ML estimates for possibly hypothetical materials (not calculations):

Q: What does ML-r2SCAN meta-GGA give for hexagonal Sr2Y3Pd9P7 (strontium yttrium palladium phosphide) (space group P-6, no. 174)?
A: The rms Fermi velocity is 2.76 ×10⁵ m/s.

Task: estimate the ML-r2SCAN meta-GGA result for tetragonal Mg2Pd8Au intermetallic (space group P4/mmm, no. 123).
Answer: rms Fermi velocity 3.69 ×10⁵ m/s

Task: estimate the ML-r2SCAN meta-GGA result for AlRh2O6 (space group P42/mnm).
Answer: rms Fermi velocity 1.60 ×10⁵ m/s

Q: What does ML-r2SCAN meta-GGA give for monoclinic LaDyMg11Al2Pd (space group C2/m, no. 12)?
A: The rms Fermi velocity is 4.98 ×10⁵ m/s.

Task: estimate the ML-r2SCAN meta-GGA result for orthorhombic Nb2Rh3Lu3 intermetallic (space group Pmmm, no. 47).
Answer: rms Fermi velocity 4.09 ×10⁵ m/s

Task: estimate the ML-r2SCAN meta-GGA result for La2Au (space group P-62m).
Answer: rms Fermi velocity 2.78 ×10⁵ m/s

Task: estimate the ML-r2SCAN meta-GGA result for orthorhombic Zn5Ag15Ir7Pd21 intermetallic (space group Pmmn, no. 59).
Answer: rms Fermi velocity 3.54 ×10⁵ m/s

Task: estimate the ML-r2SCAN meta-GGA result for orthorhombic V3W3C4 (vanadium tungsten carbide) (space group Amm2, no. 38).
Answer: rms Fermi velocity 3.70 ×10⁵ m/s